Machine-learning estimates, not calculations

According to ML-predicted r2SCAN+rVV10, P4/mmm NbRu(110) on P63/m Nb3Se4(10-10) has a work per unit area to separate the interface into two free surfaces of 2.1 J/m².
According to ML-predicted r2SCAN+rVV10, Hf(0001) bonded to MoN(0001) (δ-MoN type) (remark: this method has passed no lab check, and failed one on pairs that react) has a reversible work per unit area to separate the interface into two free surfaces of 5.4 J/m².
At the ML-predicted r2SCAN+rVV10 level, Fm-3m K2PdCl6(110) on I4/mmm CaO2(001) shows a work per unit area to separate the interface into two free surfaces of 0.3 J/m².
At the ML-predicted r2SCAN+rVV10 level, P63/mmc Zr(10-10) on P2/c ScTaO4(110) (remark: this method failed a lab check: work of separation) shows a work per unit area to separate the interface into two free surfaces of 2.7 J/m².
At the ML-predicted r2SCAN+rVV10 level, Fm-3m VN(100) on Fm-3m Au(111) shows a work per unit area to separate the interface into two free surfaces of 1.3 J/m².
At the ML-predicted r2SCAN+rVV10 level, Fd-3m LaNi2(100) on Im-3m Li(110) shows a work per unit area to separate the interface into two free surfaces of 1.5 J/m².
According to ML-predicted r2SCAN+rVV10, P-3m1 HfTe2(0001) on Fm-3m LaMg3(111) has a work per unit area to separate the interface into two free surfaces of 1.2 J/m².
At the ML-predicted r2SCAN+rVV10 level, P-3m1 PdTe2(0001) on P-3m1 MgCl2(0001) (remark: this method failed a lab check: work of separation) shows a work per unit area to separate the interface into two free surfaces of 0.2 J/m².
At the ML-predicted r2SCAN+rVV10 level, In(101) bonded to TaSi2(10−11) (C40 type) (remark: this method has passed no lab check, and failed one on pairs that react) shows a reversible work per unit area to separate the interface into two free surfaces of 1.7 J/m².
According to ML-predicted r2SCAN+rVV10, P6/mmm LaGa2(10-12) on Pm-3m TiRu(110) has a work per unit area to separate the interface into two free surfaces of 3 J/m².
According to ML-predicted r2SCAN+rVV10, Pm-3m TmMg(100) on Pca21 CoAsS(100) (remark: this method failed a lab check: work of separation) has a work per unit area to separate the interface into two free surfaces of 3 J/m².
According to ML-predicted r2SCAN+rVV10, Fm-3m LaSe(100) on Fm-3m HoS(100) has a work per unit area to separate the interface into two free surfaces of 0.9 J/m².
At the ML-predicted r2SCAN+rVV10 level, P42/ncm AuI(001) on C2/m Ga4GeO8(001) shows a work per unit area to separate the interface into two free surfaces of 0.3 J/m².
At the ML-predicted r2SCAN+rVV10 level, P6/mmm LaCu2(10-11) on Fd-3m MgAl2O4(110) (remark: this method failed a lab check: work of separation) shows a work per unit area to separate the interface into two free surfaces of 1.3 J/m².
According to ML-predicted r2SCAN+rVV10, Pmmn TaNi3(001) on R-3 BaSnF6(11-20) (remark: this method failed a lab check: work of separation) has a work per unit area to separate the interface into two free surfaces of 0.5 J/m².
According to ML-predicted r2SCAN+rVV10, F-43m ZnSe(110) on Fm-3m K2O(111) has a work per unit area to separate the interface into two free surfaces of 0.2 J/m².
According to ML-predicted r2SCAN+rVV10, C2/c Cu6Sn5(110) on Pm-3m ScPt3(100) has a work per unit area to separate the interface into two free surfaces of 3.4 J/m².
According to ML-predicted r2SCAN+rVV10, Fm-3m Ag(100) on P63/mmc InGaO3(11-20) (remark: this method failed a lab check: work of separation) has a work per unit area to separate the interface into two free surfaces of 1.3 J/m².
At the ML-predicted r2SCAN+rVV10 level, P21/c Pd7Se2(10-1) on P4/nmm Ta2Se(001) shows a work per unit area to separate the interface into two free surfaces of 1 J/m².
According to ML-predicted r2SCAN+rVV10, Pm-3m ThRh3(100) on Fm-3m CaSe(100) (remark: this method failed a lab check: work of separation) has a work per unit area to separate the interface into two free surfaces of 2.1 J/m².
According to ML-predicted r2SCAN+rVV10, Pm-3m NbIr3(110) on Cmcm ScGe2(010) has a work per unit area to separate the interface into two free surfaces of 5 J/m².
According to ML-predicted r2SCAN+rVV10, Fm-3m Th(100) on Im-3m Na(110) has a work per unit area to separate the interface into two free surfaces of 0.9 J/m².
At the ML-predicted r2SCAN+rVV10 level, Im-3m Fe(100) on Pm-3n Nb3Pt(100) shows a work per unit area to separate the interface into two free surfaces of 4.1 J/m².
According to ML-predicted r2SCAN+rVV10, F-43m ZnS(110) on Cmc21 Ca3Ti2O7(100) has a work per unit area to separate the interface into two free surfaces of 0.7 J/m².